# Estimates from a network trained on simulations (not first-principles results)

When ZrTiNbN4 (P2/m) is calculated with ML-rev-vdW-DF2, the energy of formation is -1.51 eV per atom.
We ran ML-HSE06 with spin–orbit coupling on InAlAs (In content 25%)/Al0.25Ga0.75P0.0625Sb0.9375, pseudomorphic on In0.1875Ga0.8125As(001) (remark: this method failed a lab check) and found that its electron barrier from the first layer into the second is 0.00 eV.
When Os on AlN(0001) is calculated with ML-r2SCAN, the interface energy is 3.50 J/m².
When Cl_{i} in silver gallium diselenide (I-42d, tetragonal) (at the defect's most favorable μ limit) is calculated with ML-r²SCAN+rVV10 with HSE06 band edges (remark: further charges may be stable), the formation energy with Fermi level in mid gap is 2.08 eV.